Estimates, from a fitted model

# ML-estimated static dielectric constant; ML-estimated formation enthalpy [eV/atom]; ML-estimated shear modulus [GPa]; ML-estimated hardness [HV]
SrIr2CoO6, 13.8 -1.51 56 1000
NiBi2O4, 19.8 -1.27 30.3 340
Ce0.02La0.98Cl3, 10.0 -2.80 15.8 100
Ca2MoMgO6, 19.7 -2.89 77 900
Al0.9Sm0.1CuSe2, 8.8 -0.83 26.0 310
Sr4Ca2Tl2HgO10, 15.6 -2.28 44.5 512
La2ScTaO7, 28.9 -3.71 80 900
LiInTe2O6, 13.7 -1.52 26.1 380